Properties predicted by machine learning for possibly hypothetical materials (not simulated directly):

With ML-r²SCAN, we obtain for Ag3HfF7 (silver hafnium fluoride) in Cm an αel of 15 Å³ per formula unit. With ML-HSE, we obtain for CaMgO4 in I4/m an αel of 6.1 Å³ per formula unit. Calculations on Li5NpO6 (lithium neptunium oxide) in C2/m with ML-r²SCAN yield an αel of 14 Å³ per formula unit. Calculations on Ba2SiTe4 in Ama2 with ML-HSE yield an αel of 41 Å³ per formula unit. Calculations on ZnS2O6F2 in P2_1/c with ML-HSE yield an αel of 10 Å³ per formula unit. Calculations on BiScIrO6 (bismuth scandium iridium oxide) in P312 with ML-r2SCAN+U yield an αel of 22 Å³ per formula unit. With ML-HSE, we obtain for Ca3Se2VO9 in P-3m1 an αel of 25 Å³ per formula unit. Calculations on TlScS2 (thallium scandium sulfide) in R-3m with ML-HSE yield an αel of 15 Å³ per formula unit. Calculations on Li7Eu8CuF32 (lithium europium copper fluoride) in P-1 with ML-r²SCAN yield an αel of 39 Å³ per formula unit. Calculations on ScCuSbRuO8 in P-1 with ML-HSE yield an αel of 21 Å³ per formula unit. Calculations on InBi3SO8 in R3c with ML-r²SCAN yield an αel of 27 Å³ per formula unit. Calculations on Ge10Na16CoO10 in Cmc2_1 with ML-r2SCAN+U+rVV10 and HSE06 yield an αel of 61 Å³ per formula unit. With ML-r2SCAN and HSE06, we obtain for Pr2HfO5 (praseodymium hafnium oxide) in Pnma an αel of 14 Å³ per formula unit. Calculations on ZnInSbS in R3m with ML-HSE yield an αel of 18 Å³ per formula unit. With ML-HSE, we obtain for Pb5Se2I6 in C2/m an αel of 83 Å³ per formula unit. With ML-r²SCAN, we obtain for Tm2Ti2ZnSe2O12 in P-1 an αel of 29 Å³ per formula unit.